The following values are all machine-learning estimates of the named functional's results, rather than calculations or measurements. Some random noise has been added.

Note on the vacancy-centred NSbV cluster in germanium: total binding energy (neutral cluster relative to all its separate neutral parts, positive if bound) with ML-HSE06 is about 3.5 eV.
In this work, the best-site segregation energy for substitutional Sb at the interface that Si(001) forms with amorphous Sc0.9Hf0.1O1.55 (remark: an idealized interface; a learned potential made the glass) at the ML-r2SCAN level is 0.0 eV.
The ML-r2SCAN prediction for the work of separation (relaxed, with the impurity staying on whichever surface gives the lower energy) of the Mo(110)/HfO2(101) (tetragonal zirconia structure) interface with Ti at a dose of 1.2e15 cm^-2 (remark: not checked against measurements) is 2.2 J/m2.
The ML-HSE06 result for the trap binding energy (last interstitial only, all species neutral, positive if trapped) of a vacancy with four Mg on neighbouring lattice sites in Ge (Fd-3m) with the vanadium interstitial attached is 2.3 eV.
The neutral complex binding energy for one Sb atom in place of a host S atom paired with a single Ta adatom at nearest-neighbour distance in monolayer MoS2, according to ML-HSE06, is -0.22 eV.
With ML-r2SCAN, the segregation energy (minimum dopant energy over interface sites minus its energy within the semiconductor) for Zn at a site normally held by Si at the Ta5Si3/Si(111) interface (remark: an idealized interface) is -2.2 eV.
In the case of a vacancy on the Mo sublattice adjacent to a single C atom replacing S in monolayer MoS2 (remark: all defects neutral), the pair binding energy from ML-HSE06 is 1.7 eV.
Turning to Ag(001) deposited over Mg at a dose of 6.9e14 cm^-2 on C40-type TaSi2(11-21) (remark: not checked against measurements), the ML-r2SCAN relaxed adhesion energy (work per area to split the interface, minimized over which surface keeps the impurity) amounts to about 1.5 J/m².
We consider a vacancy whose nearest neighbours include three In in Ge with one Mo atom in an interstitial position attached, for which the ML-HSE06 interstitial binding energy (relative to the existing neutral cluster and a distant neutral interstitial, positive if bound) is about 2.09 eV.
Applied to Mn at an interstitial site at the boundary between Ge(110) and a film of YNi (remark: an idealized interface), ML-r2SCAN gives the segregation energy as -3.1 eV.
With exchange and correlation described by ML-HSE06, the defect-defect binding energy for a single H atom replacing Si directly beside a single N atom replacing Ge in SiGe (F-43m) (remark: all defects neutral) is 2.86 eV.
For a single Li interstitial in the interfacial region of Hf2Au/Si(110) (remark: an idealized interface), the minimum segregation energy (interface minus semiconductor interior, at the most favourable site) at the ML-r2SCAN level of theory is -1.0 eV.
The interfacial segregation energy obtained with ML-r2SCAN for an interstitial Sc atom sitting between the amorphous In0.9P0.1O1.6 film and the Si(001) surface (remark: an idealized interface; a learned potential made the glass) is -6.38 eV.
ML-r2SCAN predicts the segregation energy per dopant atom for Ge at a site normally held by Si at the interface between PtGe2 and Si(110) (remark: an idealized interface) to be about -0.1 eV.
With ML-HSE06, the total cluster binding energy for the vacancy-dopant cluster PMgV in silicon (remark: all defects neutral) is about 4.2 eV.
The ML-HSE06 functional places the neutral-state binding energy for a pair of adjacent defects in 4H-SiC comprising the Nb_i defect and Na substituting for Si at 6.6 eV.
Modelling the Fe(110)/Sn-ended Zr2SnC(0001) (211 MAX structure) boundary decorated with an amount of N equivalent to 0.29 ML (remark: this method has passed no lab check, and failed one on pairs that react) with ML-r2SCAN+rVV10, one finds that the work of separation (relaxed, with the impurity staying on whichever surface gives the lower energy) is 2.6 J/m2.
